# Values estimated by a neural network for known or invented materials

Calculations on a-In–Sr–O (32.3 at.% In, 9.6 at.% Sr and 58.1 at.% O) with ML-r²SCAN (remark: a learned potential made the glass) yield a total dielectric constant (electronic + ionic) of 14.9.
With ML-r2SCAN+rVV10 with HSE06 band edges, we obtain for P-6m2 WC(10-10) on Fm-3m CrN(100) (remark: this method failed a lab check) an n-type barrier height of 0.56 eV.
With ML-r2SCAN with HSE06 band edges, we obtain for nitrogen replacing oxygen in La2O2(SO4) (space group C2/c) (remark: further charges may be stable) a (0/1-) defect level above the top of the valence band of 1.99 eV.
With ML-r2SCAN+rVV10 with HSE06 band edges, we obtain for the Immm K2PtS2(011)/I4_1/a SrWO4(001) heterojunction a valence band offset ΔE_v (positive if lower in SrWO4) of 3.95 eV.
With ML-HSE, we obtain for Co2AsSb2 (space group P6_3/mmc) a predicted E_gap of 0.00 eV.
With ML-HSE06+SOC, we obtain for Zn0.9375Cd0.0625S0.1875Se0.8125/In0.5Al0.0625Ga0.4375As0.3125P0.6875 on GaAs(001) (remark: this method failed a lab check) a conduction band offset ΔE_c (positive if lower in Zn0.9375Cd0.0625S0.1875Se0.8125) of -0.04 eV.
Calculations on Cmcm Ca3VN3(001) on Fm-3m Mg2Ge(110) with ML-r2SCAN+rVV10 with HSE06 band edges yield a valence band offset ΔE_v (positive if lower in Mg2Ge) of -1.06 eV.
With ML-HSE, we obtain for oxygen replacing sulfur in scandium indium sulfide (ScInS3) (space group Cmc2_1) (remark: further charges may be stable) a (0/1-) defect level above the top of the valence band of 2.62 eV.